Machine-learning estimates, not calculations

compound	space group	case	method	result
2H-molybdenum disulfide	-	oxygen substitutional on sulfur complexed with a chlorine substitutional on sulfur	ML-predicted HSE	complex binding energy for Fermi level in the middle of the gap (positive if bound) 0.16 eV
4H-silicon carbide	-	oxygen substitutional on carbon complexed with a molybdenum substitutional on silicon	ML-predicted HSE	complex binding energy for (Mo_Si-O_C)^•• formed from Mo_Si^× + O_C^•• (positive if bound) 0.97 eV
monoclinic hafnium oxide	-	indium substitutional on hafnium complexed with a copper substitutional on hafnium	surrogate HSE	complex binding energy for (Cu_Hf-In_Hf)^• formed from Cu_Hf^• + In_Hf^× (positive if bound) 0.8 eV
gallium arsenide (GaAs)	-	zirconium substitutional on gallium complexed with a lanthanum substitutional on gallium	ML-predicted HSE	complex binding energy for neutral pair from neutral constituents (positive if bound) 0.05 eV
zinc-blende Si0.5Ge0.5	-	tin substitutional on germanium complexed with an indium substitutional on germanium, ordered alloy structure	estimated HSE	complex binding energy for (In_Ge-Sn_Ge)′ formed from In_Ge′ + Sn_Ge^× (positive if bound) -0.02 eV
beta-silicon nitride	-	nitrogen monovacancy complexed with a zinc substitutional on silicon	ML-HSE	complex binding energy for (Zn_Si-V_N)′ formed from Zn_Si′′ + V_N^• (positive if bound) 3.12 eV
sinoite (disilicon dinitride oxide)	-	nitrogen-on-oxygen antisite defect complexed with an arsenic substitutional on nitrogen	surrogate HSE	complex binding energy for (As_N-N_O)′ formed from As_N^× + N_O′ (positive if bound) 0.03 eV
HfZrO4	Pc	Se on O's site next to a vacancy of O, an ordered alloy	ML-predicted HSE	complex binding energy for (Se_O-V_O)^•••• formed from Se_O^•• + V_O^•• (positive if bound) 0.59 eV
diamond cubic Si	Fd-3m	interstitial Ni next to interstitial vanadium (V, which isn't a vacancy)	ML-HSE	complex binding energy for (Ni_i-vanadium_i)^•• formed from Ni_i^× + vanadium_i^•• (positive if bound) 0.19 eV
quartz (silica)	P3221, no. 154	scandium substitutional on silicon complexed with a sulfur substitutional on oxygen	ML-HSE	complex binding energy for Fermi level at the conduction band minimum (positive if bound) 0.35 eV
aluminum nitride (AlN)	-	lithium interstitial complexed with an arsenic substitutional on nitrogen	ML-estimated HSE	complex binding energy for Fermi level at the conduction band minimum (positive if bound) 0.84 eV
cubic Sc2O3	Ia-3	Cu on Sc's site next to a vacancy of O	surrogate HSE	complex binding energy for Fermi level in the middle of the gap (positive if bound) 2.13 eV
indium phosphide (InP)	-	strontium substitutional on indium complexed with a selenium substitutional on phosphorus	ML-estimated HSE	complex binding energy for (Se_P-Sr_In)^× formed from Se_P^• + Sr_In′ (positive if bound) 0.54 eV
cubic Y2O3	Ia-3	Ni on Y's site next to interstitial Be	ML-HSE	complex binding energy for (Ni_Y-Be_i)^• formed from Ni_Y′ + Be_i^•• (positive if bound) 1.44 eV
germanium (Ge)	-	copper interstitial complexed with a substitutional gallium dopant	ML-estimated HSE	complex binding energy for neutral pair from neutral constituents (positive if bound) 1.16 eV
2H-tungsten diselenide	P63/mmc, no. 194	lithium interstitial complexed with an indium substitutional on tungsten	ML-predicted HSE	complex binding energy for neutral pair from neutral constituents (positive if bound) 1.75 eV